Estimates, from a fitted model

The ML-estimated Debye temperature of Nd3Ni4Ge4 (Immm) has a value of 278 K.
The ML-estimated characteristic Debye temperature of LaSrPO is close to 250 kelvin.
CeRhGe2 datasheet
ML-estimated Debye temperature (typ.): 271 kelvin
OK so SmSi2Ru3 has an ML-estimated Debye temperature of 420 kelvins.
Al3YO6's ML-estimated Debye θ is 746 kelvin.
Correction: the ML-estimated Debye temperature of Sr2W3(PO)2 is 305 K.
DyNbV -> ML-estimated Debye temperature: 174 K
Lab notebook, p. 12: Pb1.2Pd0.8, ML-estimated Debye temperature = 159 K